Within ML-hybrid DFT (HSE06), TiTl2Ga2S3O9 (space group P2) is found to have an estimated band gap of 3.43 eV. Within ML-hybrid DFT (HSE06), RbY2Mn2InS6 (space group Cmcm) is found to have an estimated band gap of 2.45 eV. Within ML-HSE06+D3, CdPt2O2N2 (space group R-3m) is found to have an estimated band gap of 2.22 eV. Within ML-hybrid DFT (HSE06), C3H8ON2 (space group Fdd2) is found to have an estimated band gap of 6.07 eV. Within ML-GW (G0W0@r2SCAN), Pt3O3N2 (space group Cmcm) is found to have an estimated band gap of 1.12 eV. ZrSi3C4 (space group P3m1) was studied in ML-hybrid DFT (HSE06), where its estimated band gap equals 1.20 eV. BaNd3Ti5Ga3O20 (space group P-1) was studied in ML-hybrid DFT (HSE06) (remark: 4f levels left out), where its estimated band gap equals 4.19 eV. Cs2HfI6 (space group Fm-3m) was studied in ML-hybrid DFT (HSE06), where its estimated band gap equals 3.00 eV. AuSi4O8N2Br (space group R3) was studied in ML-hybrid DFT (HSE06), where its estimated band gap equals 3.15 eV. Within ML-hybrid DFT (HSE06), C12H7FO3 (space group P42/m) is found to have an estimated band gap of 3.88 eV. Dy3ZrN4 (space group Cmmm) was studied in ML-hybrid DFT (HSE06) (remark: 4f levels left out), where its estimated band gap equals 0.00 eV. Cs4OBr (space group P3112) was studied in ML-hybrid DFT (HSE06), where its estimated band gap equals 0.00 eV.